Predictions of a model fitted to DFT for possibly hypothetical materials (not calculations)

According to ML-r²SCAN, Sn$_6$SbAs$_3$Se$_2$ (C2/m, #12) has a predicted bandgap of 0.00 eV.

According to ML-r²SCAN, the (101) surface of HgCdNb2O7 (Imma) has an E$_{surf}$ of 0.94 J m⁻².

According to ML-r²SCAN, ZnTiNb2O8 (P2) has an electronic part of the relative permittivity (ε$_{el}$) of 5.64.

At the ML-r²SCAN level, the (101̄2) surface plane of Ag₂KTi₂Zn (P6₃/mmc, no. 194) shows a work function φ of 3.17 eV.